Estimates for ideal, clean interfaces

Q: What does ML-predicted r2SCAN+rVV10 give for hexagonal CdSe (10-10) with a PtSi (100) overlayer (remark: this method failed a lab check: work of separation)?
A: The work of separation W_sep is 1.03 J/m².

Task: estimate the ML-predicted r2SCAN+rVV10 result for Mo (110) with a PdCu3 (100) overlayer.
Answer: work of separation W_sep 4.15 J/m²

Task: estimate the ML-predicted r2SCAN+rVV10 result for MoSe2 (0001) with a Co2FeAl (110) overlayer (remark: this method failed a lab check: work of separation).
Answer: work of separation W_sep 1.11 J/m²

Q: What does ML-predicted r2SCAN+rVV10 give for I4/mmm In(110) on P43212 ZnP2(001) (remark: this method failed a lab check: work of separation)?
A: The work of separation W_sep is 0.74 J/m².

Task: estimate the ML-predicted r2SCAN+rVV10 result for Pnma Cr3C(001) on Pnma NiGe(011).
Answer: work of separation W_sep 4.39 J/m²

Task: estimate the ML-predicted r2SCAN+rVV10 result for Tc (0001) with a hexagonal Co (10-10) overlayer.
Answer: work of separation W_sep 4.71 J/m²

Q: What does ML-predicted r2SCAN+rVV10 give for Sc(0001) on ZnO(11−20) (wurtzite structure) (remark: this method failed a lab check: a work of adhesion's change between two substrates)?
A: The work of separation W_sep is 3.77 J/m².

Q: What does ML-predicted r2SCAN+rVV10 give for SrTa2O6 (100) with a V3B2 (100) overlayer (remark: this method failed a lab check: work of separation)?
A: The work of separation W_sep is 2.07 J/m².

Q: What does ML-predicted r2SCAN+rVV10 give for ScB12 (110) with a LaCuO3 (11-20) overlayer?
A: The work of separation W_sep is 4.6 J/m².

Task: estimate the ML-predicted r2SCAN+rVV10 result for CoF2 (101) with an Ag (111) overlayer (remark: this method failed a lab check: work of separation).
Answer: work of separation W_sep 0.66 J/m²

Q: What does ML-predicted r2SCAN+rVV10 give for Ce (111)/PbF2 (110) (fluorite type) (remark: this method failed a lab check: a work of adhesion's change between two substrates)?
A: The work of separation W_sep is 2.17 J/m².

Task: estimate the ML-predicted r2SCAN+rVV10 result for Cs2O (0001) with an Ag (111) overlayer (remark: this method failed a lab check: work of separation).
Answer: work of separation W_sep 0.51 J/m²

Task: estimate the ML-predicted r2SCAN+rVV10 result for FeF2 (001) with a TaRu (101) overlayer (remark: this method failed a lab check: work of separation).
Answer: work of separation W_sep 2.65 J/m²

Q: What does ML-predicted r2SCAN+rVV10 give for Na (110)/SrMoO4 (001) (scheelite type) (remark: this method failed a lab check: a work of adhesion's change between two substrates)?
A: The work of separation W_sep is 0.51 J/m².

Q: What does ML-predicted r2SCAN+rVV10 give for ThN (100) with a hexagonal Co (10-10) overlayer?
A: The work of separation W_sep is 2.95 J/m².

Q: What does ML-predicted r2SCAN+rVV10 give for R-3m PdCoO2(01-15) on R-3m PtCoO2(0001)?
A: The work of separation W_sep is 3.74 J/m².